Neural-network predictions (not calculations).

With ML-r²SCAN+rVV10, we obtain for amorphous Hf65Ge20Si15 oxide (remark: a learned potential made the glass) a ρ of 7.24 g/cc.
Calculations on Ge₁₉In₁₂Se₃₅Te₃₄ glass with ML-r²SCAN+rVV10 (remark: a learned potential made the glass) yield a ρ of 5.15 g/cc.
Calculations on Sc₃₂S₅₀Se₁₈ glass with ML-r²SCAN+rVV10 (remark: a learned potential made the glass) yield a ρ of 3.56 g/cc.
With ML-r²SCAN+rVV10, we obtain for 79HfO₂-21WO₃ glass (mol%) (remark: a learned potential made the glass) a ρ of 8.40 g/cc.
Calculations on 93.6HfO₂-3.2Al₂O₃-3.2Y₂O₃ glass (mol%) with ML-r²SCAN+rVV10 (remark: a learned potential made the glass) yield a ρ of 9.00 g/cc.
With ML-r²SCAN+rVV10, we obtain for Ge₄₅Zn₁₇Ga₃₈ glass (remark: a learned potential made the glass) a ρ of 5.61 g/cc.
With ML-r²SCAN+rVV10, we obtain for Ge₃₈Te₃₁Se₃₁ glass (remark: a learned potential made the glass) a ρ of 4.91 g/cc.
With ML-r²SCAN+rVV10, we obtain for amorphous Si50Ba29La21 oxynitride with 38% N (remark: a learned potential made the glass) a ρ of 4.64 g/cc.
With ML-r²SCAN+rVV10, we obtain for 50TiO₂-38SiO₂-12BaO glass (mol%) (remark: a learned potential made the glass) a ρ of 3.45 g/cc.
Calculations on 55.9B₂O₃-30.5ZrO₂-13.6Nb₂O₅ glass (mol%) with ML-r²SCAN+rVV10 (remark: a learned potential made the glass) yield a ρ of 3.19 g/cc.
With ML-r2SCAN, we obtain for W₈₄N₁₆ glass (remark: a learned potential made the glass) a ρ of 16.65 g/cc.
With ML-r²SCAN+rVV10, we obtain for amorphous Al39Co39Sr22 oxynitride with 38% N (remark: a learned potential made the glass) a ρ of 4.21 g/cc.
With ML-r²SCAN+rVV10, we obtain for Ge₃₉Se₃₃Te₂₈ glass (remark: a learned potential made the glass) a ρ of 4.89 g/cc.
Calculations on amorphous Hf52Al27Sc11Zr10 oxide with ML-r²SCAN+rVV10 (remark: a learned potential made the glass) yield a ρ of 7.16 g/cc.
With ML-r²SCAN+rVV10, we obtain for As₃₂S₃₈Se₃₀ glass (remark: a learned potential made the glass) a ρ of 3.57 g/cc.
With ML-r²SCAN+rVV10, we obtain for amorphous Zr37Hf34B29 oxide (remark: a learned potential made the glass) a ρ of 6.16 g/cc.
With ML-r²SCAN+rVV10, we obtain for amorphous As16Al4Sb4Se76 (remark: a learned potential made the glass) a ρ of 4.37 g/cc.
With ML-r²SCAN+rVV10, we obtain for 62.5B₂O₃-29.8Al₂O₃-7.7WO₃ glass (mol%) (remark: a learned potential made the glass) a ρ of 2.46 g/cc.
Calculations on 62SiO₂-27BaO-11TiO₂ glass (mol%) with ML-r²SCAN+rVV10 (remark: a learned potential made the glass) yield a ρ of 3.48 g/cc.
With ML-r²SCAN+rVV10, we obtain for As₃₄Y₂₁Sb₂₀Se₂₅ glass (remark: a learned potential made the glass) a ρ of 5.38 g/cc.
With ML-r²SCAN+rVV10, we obtain for Ge₅S₆₃Se₃₂ glass (remark: a learned potential made the glass) a ρ of 2.83 g/cc.
Calculations on amorphous Ta61Ba14Ge12Zr13 oxide with ML-r²SCAN+rVV10 (remark: a learned potential made the glass) yield a ρ of 6.77 g/cc.
Calculations on 62.6ZrO₂-27.5TiO₂-9.9La₂O₃ glass (mol%) with ML-r²SCAN+rVV10 (remark: a learned potential made the glass) yield a ρ of 5.32 g/cc.
Calculations on 73.4SiO₂-13.9Na₂O-8.9B₂O₃-3.8Al₂O₃ glass (mol%) with ML-r²SCAN+rVV10 (remark: a learned potential made the glass) yield a ρ of 2.25 g/cc.
Calculations on Zr₀.₆₁Lu₀.₃₉O₀.₇₂₂N₀.₇₂₂ glass with ML-r²SCAN+rVV10 (remark: a learned potential made the glass) yield a ρ of 7.08 g/cc.
With ML-r²SCAN+rVV10, we obtain for As₄₄S₁₂Se₄₄ glass (remark: a learned potential made the glass) a ρ of 4.18 g/cc.
Calculations on amorphous Si76Zr17B7 oxide with ML-r²SCAN+rVV10 (remark: a learned potential made the glass) yield a ρ of 2.64 g/cc.
With ML-r²SCAN+rVV10, we obtain for 55Al₂O₃-23La₂O₃-22Sc₂O₃ glass (mol%) (remark: a learned potential made the glass) a ρ of 4.21 g/cc.
With ML-r2SCAN, we obtain for glassy Ni₆₁B₂₂P₁₇ (remark: a learned potential made the glass) a ρ of 7.22 g/cc.
Calculations on amorphous Hf88Bi7Si5 oxide with ML-r²SCAN+rVV10 (remark: a learned potential made the glass) yield a ρ of 9.14 g/cc.
Calculations on amorphous Si63B24Al13 oxynitride with 28% N with ML-r²SCAN+rVV10 (remark: a learned potential made the glass) yield a ρ of 2.41 g/cc.
With ML-r²SCAN+rVV10, we obtain for amorphous Al63Fe37 oxide (remark: a learned potential made the glass) a ρ of 3.86 g/cc.